Neither calculated nor measured, every value below is a machine-learned model's estimate of what the named method would find. Some random noise has been added.

System: an interstitial Al atom trapped by the As3V complex in diamond cubic Si (Fd-3m); functional: surrogate HSE06; neutral-interstitial binding energy: 5.1 eV.
For a monovacancy with one Sb substituted in its first shell in diamond cubic Si (Fd-3m, #227) with interstitial Mo attached, the surrogate HSE06 attachment energy (one extra neutral interstitial joining a neutral cluster, positive if bound) is 3.02 eV.
Next is an extra W atom between lattice sites sitting between the LaSn$_3$ film and the Si (001) surface (remark: an idealized interface), where surrogate r2SCAN puts the interfacial segregation energy at about -2.1 eV.
We consider an interstitial H atom at the boundary between SiGe (110) and a film of Tm (hcp) (remark: an idealized interface), for which the surrogate r2SCAN interfacial segregation energy is -2.2 eV.
In this work, the E$_b$ (energy cost of separating the pair) for neutral defects for Cd on Si's site next to interstitial Zr in zinc-blende SiGe (F-43m, an ordered alloy) at the surrogate HSE06 level is 1.8 eV.
For the relaxed interfacial work of separation for Co (0001)/rock salt-structured TaN (110) with 2.8 atoms/nm² of Mg between film and substrate (remark: not checked against measurements), the surrogate r2SCAN value is 3.41 J/m^2.
Going by surrogate r2SCAN, the segregation energy for the H_i defect located at the Si (001)/Hf$_5$Ge$_3$ boundary (remark: an idealized interface) should be -1.1 eV.
In surrogate r2SCAN+rVV10, the interfacial work of separation (both surfaces relaxed, impurity retained by the one that binds it more strongly) associated with TiN (001) deposited over 0.35 ML of Cr on polar orthorhombic hafnia-structured ZrO$_2$ (210) (remark: this method failed a lab check: a work of adhesion's change between two substrates) is 2.1 J/m^2.
We report the surrogate r2SCAN interfacial work of separation (both surfaces relaxed, impurity retained by the one that binds it more strongly) for an interface holding 1.0e15 Al atoms per square centimetre between Ba (110) and Ta$_2$C (01$\bar{1}$1) (remark: not checked against measurements) as 1.8 J/m^2.
We consider the Ba (110)/VC (110) interface with a sheet density of 5.5e14 Al atoms per cm² (remark: this method has passed no lab check, and failed one on pairs that react), for which the surrogate r2SCAN+rVV10 relaxed interfacial work of separation is 2.2 J/m^2.
